amorphous SiO2/HfO2 with an oxide layer of 50% V and 50% Ra by ML-DFT-r2SCAN (remark: a learned potential made the glass; this method failed a lab check; the HfO2 is largely crystalline) => change in threshold voltage -0.778 V
amorphous SiO2/HfO2 gate stack with 75% Al–25% P oxide dipole layer by ML-DFT-r2SCAN (remark: a learned potential made the glass; this method failed a lab check; the HfO2 is largely crystalline) => change in threshold voltage 0.055 V
amorphous SiO2/HfO2 gate stack with 75% Mg–25% In oxide dipole layer by ML-DFT-r2SCAN (remark: a learned potential made the glass; this method failed a lab check; the HfO2 is largely crystalline) => change in threshold voltage -0.320 V
amorphous SiO2/HfO2 with an oxide layer of 50% Li and 50% Mg by ML-DFT-r2SCAN (remark: a learned potential made the glass; this method failed a lab check; the HfO2 is largely crystalline) => change in threshold voltage -0.658 V
amorphous SiO2/HfO2 gate stack with 50% Lu–50% Th oxide dipole layer by ML-DFT-r2SCAN (remark: a learned potential made the glass; this method failed a lab check; the HfO2 is largely crystalline) => change in threshold voltage -0.285 V
amorphous SiO2/HfO2 gate stack with 75% Lu–25% Mo oxide dipole layer by ML-DFT-r2SCAN (remark: a learned potential made the glass; this method failed a lab check; the HfO2 is largely crystalline) => change in threshold voltage -0.153 V
a-SiO2/TmO_x/a-HfO2 by ML-DFT-r2SCAN (remark: a learned potential made the glass; this method failed a lab check; the HfO2 is largely crystalline) => change in threshold voltage -0.244 V
amorphous SiO2/HfO2 gate stack with 75% Yb–25% V oxide dipole layer by ML-DFT-r2SCAN (remark: a learned potential made the glass; this method failed a lab check; the HfO2 is largely crystalline) => change in threshold voltage -0.156 V
amorphous SiO2/HfO2 gate stack with 75% Pa–25% Rb oxide dipole layer by ML-DFT-r2SCAN (remark: a learned potential made the glass; this method failed a lab check; the HfO2 is largely crystalline) => change in threshold voltage -0.600 V
amorphous SiO2/HfO2 with an oxide layer of 75% Tb and 25% B by ML-DFT-r2SCAN (remark: a learned potential made the glass; this method failed a lab check; the HfO2 is largely crystalline) => change in threshold voltage -0.330 V
amorphous SiO2/HfO2 gate stack with 50% Ce–50% Sm oxide dipole layer by ML-DFT-r2SCAN (remark: a learned potential made the glass; this method failed a lab check; the HfO2 is largely crystalline) => change in threshold voltage -0.480 V
amorphous SiO2/HfO2 with an oxide layer of 50% Ca and 50% Te by ML-DFT-r2SCAN (remark: a learned potential made the glass; this method failed a lab check; the HfO2 is largely crystalline) => change in threshold voltage -0.746 V
amorphous SiO2/HfO2 gate stack with 75% In–25% Ga oxide dipole layer by ML-DFT-r2SCAN (remark: a learned potential made the glass; this method failed a lab check; the HfO2 is largely crystalline) => change in threshold voltage -0.109 V
amorphous SiO2/HfO2 gate stack with 75% Ac–25% B oxide dipole layer by ML-DFT-r2SCAN (remark: a learned potential made the glass; this method failed a lab check; the HfO2 is largely crystalline) => change in threshold voltage -0.541 V
amorphous SiO2/HfO2 gate stack with 75% Gd–25% Ti oxide dipole layer by ML-DFT-r2SCAN (remark: a learned potential made the glass; this method failed a lab check; the HfO2 is largely crystalline) => change in threshold voltage -0.322 V
amorphous SiO2/HfO2 gate stack with 50% Sr–50% Y oxide dipole layer by ML-DFT-r2SCAN (remark: a learned potential made the glass; this method failed a lab check; the HfO2 is largely crystalline) => change in threshold voltage -0.839 V
amorphous SiO2/HfO2 gate stack with 75% U–25% Ta oxide dipole layer by ML-DFT-r2SCAN (remark: a learned potential made the glass; this method failed a lab check; the HfO2 is largely crystalline) => change in threshold voltage -0.260 V
amorphous SiO2/HfO2 gate stack with 50% Ac–50% In oxide dipole layer by ML-DFT-r2SCAN (remark: a learned potential made the glass; this method failed a lab check; the HfO2 is largely crystalline) => change in threshold voltage -0.459 V
amorphous SiO2/HfO2 gate stack with 75% Sc–25% Ge oxide dipole layer by ML-DFT-r2SCAN (remark: a learned potential made the glass; this method failed a lab check; the HfO2 is largely crystalline) => change in threshold voltage -0.119 V
amorphous SiO2/HfO2 gate stack with 50% Tl–50% P oxide dipole layer by ML-DFT-r2SCAN (remark: a learned potential made the glass; this method failed a lab check; the HfO2 is largely crystalline) => change in threshold voltage -0.945 V
amorphous SiO2/HfO2 with an oxide layer of 75% Be and 25% Mg by ML-DFT-r2SCAN (remark: a learned potential made the glass; this method failed a lab check; the HfO2 is largely crystalline) => change in threshold voltage -0.029 V
amorphous SiO2/HfO2 gate stack with 75% P–25% Be oxide dipole layer by ML-DFT-r2SCAN (remark: a learned potential made the glass; this method failed a lab check; the HfO2 is largely crystalline) => change in threshold voltage -0.312 V
amorphous SiO2/HfO2 gate stack with 50% Be–50% Y oxide dipole layer by ML-DFT-r2SCAN (remark: a learned potential made the glass; this method failed a lab check; the HfO2 is largely crystalline) => change in threshold voltage -0.192 V
amorphous SiO2/HfO2 with an oxide layer of 75% Ac and 25% Ce by ML-DFT-r2SCAN (remark: a learned potential made the glass; this method failed a lab check; the HfO2 is largely crystalline) => change in threshold voltage -0.563 V